Properties predicted by machine learning for materials that may not exist (not first-principles results).

Compound & Symmetry & Method & Total (electronic + ionic) dielectric constant \\
\hline
VSc₂Te₄ & C2/m & ML-r²SCAN and r²SCAN+rVV10 & 18.5 \\
Tl3CdCl5 & C2/m & ML-r²SCAN and r²SCAN+rVV10 & 16.3 \\